Surrogate-model predictions for materials that may not exist.

With ML-r2SCAN+rVV10, we obtain for a (010) slab of monoclinic AlCsSe₂ [C2/c] an ionization energy of 4.7 eV.
With ML-r2SCAN+rVV10, we obtain for CuInSe₂ (101) [I4̄2d] with a ZnSiAs₂ (100) [I4̄2d] overlayer, coincidence cell 2 (remark: this method failed a lab check) a separation work of 0.8 J m-2.
With ML-DFT-r2SCAN, we obtain for BaTiSi3O9 [P-6c2] (remark: without LO-TO splitting) a highest Γ-point phonon frequency of 1130 cm-1.
Calculations on an In monovacancy in trigonal In₂Sc₄O₉ [P3̄c1] (under the most favorable growth conditions for the defect) with ML-r2SCAN with HSE06 band edges (remark: further charges may be stable) yield a formation energy with the Fermi level at midgap of 2.2 eV.
Calculations on a Cu (110) contact to 1L-WSi₂N₄ with ML-r2SCAN+rVV10 yield a rigid work of separation of 0.5 J m-2.
With ML-r2SCAN+rVV10, we obtain for the Y₂Si₂O₇ (111) (thortveitite structure)/CuPd (110) interface (remark: this method failed a lab check) an ideal work of separation (W_sep) of 1.0 J m-2.
With ML-DFT-HSE06, we obtain for glassy SiAlYOx (Si:Al:Y = 70:23:7) (remark: a learned potential made the glass) an estimated Eg (with band tails) of 5.9 eV.
With ML-DFT-r2SCAN, we obtain for a (0001) slab of hexagonal Nb₂NaCN₂ [P6₃/mmc] a work function of 2.4 eV.